Estimated by a model fitted to DFT

* zinc-blende GaP, complex of tellurium in place of one phosphorus atom and a copper interstitial: ML-HSE06 (remark: shallow levels aren't counted) depth of the +2/0 level below the CBM 0.77 eV
* Si2N2O [Cmc21], nearest-neighbor pair of interstitial nickel and a vacancy on the nitrogen site: estimated HSE06 binding energy for v_N(+1) + Ni_i(0) → v_N–Ni_i(+1) 1.73 eV
* silicon, F_Si-Zn_Si complex: estimated HSE06 binding energy of the +1 complex 3.26 eV
* GaN [P63mc], +1 state of Ta in interstitial configuration, wurtzite: ML-r2SCAN activation energy for migration 1.37 eV
* In0.5Ga0.5As, with In and Ga in alternate (001) planes (the real alloy is mostly random), O substituting for As immediately neighbouring Ta substituting for In: ML-estimated HSE06 binding energy (positive if they attract) (between neutral defects) 0.48 eV
* polar orthorhombic HfO2, single Mn atom replacing Hf adjacent to the H interstitial: ML-predicted HSE06 energy released by the reaction Mn_Hf(+2) + H_i(+1) → Mn_Hf–H_i(+3) -0.07 eV
* zinc-blende GaAs, S on As's site next to interstitial C: estimated HSE06 (remark: shallow levels aren't counted) thermodynamic 0/-1 level above the valence band 1.17 eV
* CaF2 [Fm-3m], migration of interstitial Br, fluorite-type, charge +3: ML-HSE06 migration barrier 1.84 eV
* monoclinic ZrO2, nearest-neighbor pair of substitutional In on the Zr sublattice and a Be_Zr substitution: ML-HSE06 (remark: shallow levels aren't counted) distance of the 0/-1 level below the conduction band 4.16 eV
* bixbyite In2O3, In monovacancy directly beside one O atom in an interstitial position: ML-estimated HSE06 (remark: shallow levels aren't counted) +1/0 charge-state transition energy above the VBM 1.52 eV
* zinc-blende InP, one La atom in place of a host In atom with Al substituting for In as its nearest neighbour: surrogate HSE06 binding energy (positive if they attract) (Fermi level at mid-gap) 0.06 eV
* zircon-type HfSiO4, nearest-neighbor pair of titanium on the silicon site and substitutional carbon on the oxygen sublattice: estimated HSE06 (remark: shallow levels aren't counted) thermodynamic charge transition level (+6/+4) from the valence band 1.57 eV
* hexagonal BN, La on B's site next to S on N's site: ML-predicted HSE06 binding energy (positive if they attract) (between neutral defects) 1.77 eV
* rutile SnO2 [P42/mnm], nearest-neighbor pair of molybdenum at a tin site and a Mo_Sn substitution: ML-predicted HSE06 energy gain upon Mo_Sn(+1) + Mo_Sn(+1) → Mo_Sn–Mo_Sn(+2) 0.16 eV
* SrTiO3 [I4/mcm], Ni migration by the interstitial mechanism, tetragonal, charge +1: estimated HSE06 migration enthalpy 1.63 eV
* rutile TiO2, interstitial Na in the first coordination shell of one Se atom in place of a host O atom: ML-estimated HSE06 (remark: shallow levels aren't counted) ε(+5/+3) referenced to the valence band edge 0.78 eV
* low quartz (SiO2), As_O-H_i complex: ML-estimated HSE06 binding energy (Fermi level at the valence band's top) -0.98 eV
* monoclinic Ga2O3, extra, interstitial gallium atom next to a Na_i interstitial: ML-estimated HSE06 (remark: shallow levels aren't counted) distance of the +2/0 level below the conduction band 0.04 eV
* C [Fd-3m], B on C's site next to a vacancy of C: estimated HSE06 (remark: shallow levels aren't counted) E(+1/0) − E_VBM 0.94 eV
* wurtzite AlN, P_N-V_Al pair: surrogate HSE06 pair binding energy (P_N(+1) + v_Al(+1) → P_N–v_Al(+2)) 5.14 eV
* A-type La2O3, complex of Al in place of one La atom and Si in place of one O atom: surrogate HSE06 fixed-charge binding energy for Al_La(0) + Si_O(0) → Al_La–Si_O(0) 1.32 eV
* bixbyite Y2O3, substitutional Fe on the Y site adjacent to a single Co interstitial: ML-predicted HSE06 (remark: shallow levels aren't counted) location of ε(-1/-2) above the valence band edge 5.16 eV
* SiC [P63mc], cobalt migration by the interstitial mechanism, 4H, charge +3: ML-predicted r2SCAN energy barrier for diffusion (excluding formation) 3.09 eV
* bulk 2H-MoS2, Be occupying one Mo site paired with a single Mg atom replacing Mo at nearest-neighbour distance: ML-estimated HSE06 binding energy (attraction positive) for Be_Mo(-1) + Mg_Mo(-1) → Be_Mo–Mg_Mo(-2) 0.88 eV